Surrogate-model predictions

| formula | theory | remark | interfacial work of separation [J m-2] |
|---|---|---|---|
| MAX-phase Ti₂AlN(0001) grown on orthorhombic CaAg(001) | ML-predicted r2SCAN+rVV10 | - | 2.45 |
| fcc Rh(100) grown on orthorhombic Na₂S₅(001) | ML-predicted r2SCAN+rVV10 | this method failed a lab check: work of separation | 2.83 |
| fluorite-type PtIn₂(110) grown on rhombohedral LaAlO₃(101̄4) | ML-predicted r2SCAN+rVV10 | this method failed a lab check: work of separation | 0.91 |
| NiAl(110) on a PtSi(210) (MnP type) substrate | ML-predicted r2SCAN+rVV10 | this method has passed no lab check, and failed one on pairs that react | 2.5 |
| P42/mnm V8N(100) on I4/mmm Bi2O2Se(103) | ML-predicted r2SCAN+rVV10 | this method failed a lab check: work of separation | 3.34 |
| Pnma IrGe(011) on P3221 SiO2(10-10) | ML-predicted r2SCAN+rVV10 | this method failed a lab check: work of separation | 1.81 |
| cubic SrTl(110) grown on orthorhombic TlI(001) | ML-predicted r2SCAN+rVV10 | this method failed a lab check: work of separation | 0.71 |
| P6/mmm NbAu2(11-20) on Pm-3m SrMnO3(100) | ML-predicted r2SCAN+rVV10 | this method failed a lab check: work of separation | 3.11 |
| Fm-3m Co(111) on R-3 CaPtF6(01-12) | ML-predicted r2SCAN+rVV10 | this method failed a lab check: work of separation | 0.85 |
| MAX-phase V₂GaC(0001) grown on orthorhombic V₆Si₅(010) | ML-predicted r2SCAN+rVV10 | - | 5.15 |
| hexagonal Ru(101̄0) grown on orthorhombic NiGe(001) | ML-predicted r2SCAN+rVV10 | - | 3.71 |
| P4/mmm TiAl(101) on I41/amd Mo2N(001) | ML-predicted r2SCAN+rVV10 | - | 3.59 |
| tetragonal Mo₃B₂(201) grown on cubic SrS(100) | ML-predicted r2SCAN+rVV10 | this method failed a lab check: work of separation | 1.06 |
| hexagonal Ru₇B₃(0001) grown on trigonal NiTe₂(0001) | ML-predicted r2SCAN+rVV10 | - | 2.93 |
| Fm-3m ZrB12(110) on P63/mmc Mo2GaC(0001) | ML-predicted r2SCAN+rVV10 | - | 4.84 |
| rhombohedral RbDyS₂(0001) grown on rhombohedral InSe(0001) | ML-predicted r2SCAN+rVV10 | - | 0.25 |
| P63/mmc V2AlC(0001) on Fd-3m YNi2(110) | ML-predicted r2SCAN+rVV10 | - | 4.46 |
| cubic V₃Ge(110) grown on hcp Lu(101̄0) | ML-predicted r2SCAN+rVV10 | - | 3.62 |
| I4/mcm CuAl2(101) on Pm-3n V3Sb(100) | ML-predicted r2SCAN+rVV10 | - | 3.66 |
| orthorhombic Te₂SO₇(010) grown on orthorhombic TaVO₅(100) | ML-predicted r2SCAN+rVV10 | - | 0.12 |
| fcc Ag(110) grown on hexagonal YB₂(101̄1) | ML-predicted r2SCAN+rVV10 | - | 2.05 |
| TaN(112̄0) (P6̄m2) grown on orthorhombic CsS(011) | ML-predicted r2SCAN+rVV10 | this method failed a lab check: work of separation | 1.81 |
| orthorhombic BaPd(010) grown on tetragonal AgLaOS(001) | ML-predicted r2SCAN+rVV10 | this method failed a lab check: work of separation | 1.69 |
| P-4m2 AlGaAs2(112) [zincblende (110)] on I4mm Pb2ZrTiO6(100) [perovskite (110)] | ML-predicted r2SCAN+rVV10 | - | 1.61 |